Surrogate-model predictions

We ran surrogate HSE06 on a Cu interstitial paired with an O_i interstitial in α-Al2O3 and found that its fixed-charge binding energy (q = -3) is 0.17 eV. We ran ML-estimated HSE06 on a single Ga interstitial as a nearest neighbour of an empty O lattice site in β-Ga2O3 (C2/m) and found that its association energy for v_O(0) + Ga_i(+3) → v_O–Ga_i(+3) is 1.1 eV. We ran surrogate HSE06 on a complex of a N atom occupying an O site and Si in place of one O atom in rutile SnO2 and found that its pair binding energy at total charge +1 is 2.42 eV. We ran ML-HSE06 on a Sr_Ga substitution next to a N atom at an interstitial site in wurtzite GaN (P63mc) and found that its fixed-charge binding energy for Sr_Ga(-1) + N_i(-1) → Sr_Ga–N_i(-2) is -0.24 eV. We ran estimated HSE06 on Cl substituting for C next to a vacancy on the Si site in 3C-SiC and found that its binding energy, neutral complex from neutral partners is 5.89 eV. We ran estimated HSE06 on substitutional Ga on the Zn sublattice next to a Mn atom at an interstitial site in wurtzite ZnO (P63mc) and found that its energy gain upon Ga_Zn(+1) + Mn_i(0) → Ga_Zn–Mn_i(+1) is 0.07 eV. When H at an interstitial site and Zn occupying one Zr site on neighbouring sites in zircon-type ZrSiO4 is calculated with estimated HSE06, the binding energy evaluated at mid-gap is 1.52 eV. When F on O's site next to interstitial Li in α-quartz SiO2 is calculated with ML-estimated HSE06, the energy gain upon F_O(-1) + Li_i(+1) → F_O–Li_i(0) is 1.76 eV.